Estimated by a model fitted to DFT

According to surrogate hybrid DFT (HSE06), an interstitial Mn atom neighboring substitutional K (Mn_i–K_C) in diamond (carbon) has a binding energy (positive if they attract) (between neutral defects) of 7.2 eV.

According to surrogate hybrid DFT (HSE06), an interstitial F atom neighboring substitutional Pd (F_i–Pd_Si) in diamond cubic silicon (No. 227) (remark: shallow levels aren't counted) has a transition level below conduction band (+1/0) of 0.52 eV.